Crystal  Symmetry  Case  Theory  Remark  Result
ThNdTe₆ bilayer  -  -  ML-r2SCAN+rVV10  this method failed a lab check  separation energy per unit area 0.372 J m⁻²
amorphous Al58Si26B16 oxynitride with 32% N  -  -  ML-DFT-r2SCAN  a learned potential made the glass  static relative permittivity 7.6
tetragonal CoPtSn₄  P4/mmm, tetragonal  (113) facet  ML-DFT-r2SCAN  -  vacuum work function 4.45 eV
non-crystalline ZnO-GeO₂-WO₃-In₂O₃ (25.6 mol% GeO₂, 18.5 mol% WO₃ and 2.6 mol% In₂O₃, balance ZnO)  -  -  ML-DFT-r2SCAN  a learned potential made the glass  static relative permittivity 11.5
monoclinic SrCaCrF₇  P2/c, monoclinic  (111) facet, from the bulk band edges  ML-r2SCAN+U  -  ionisation energy 7.30 eV
Fm-3m Au(111) on Fddd TiSi2(001)  -  -  ML-r2SCAN+rVV10  this method failed a lab check  work of separation per unit area 2.73 J m⁻²
Y3Zn3NiAl2  P-62m  -  ML-DFT-r2SCAN  -  bulk elastic modulus 81 GPa
Ti₂N/diamond(100)  -  -  ML-r2SCAN with HSE06 band edges  this method failed a lab check  electron barrier height 4.05 eV